Q: What does ML-r2SCAN meta-GGA give for Sr2Al7Ga in P-4m2?
A: The transverse acoustic velocity is 3.2 km s⁻¹.

Q: What does ML-r2SCAN meta-GGA give for Ga4NiP3Pt3W10 in Pnma?
A: The reflectivity (650 nm) is 55 %.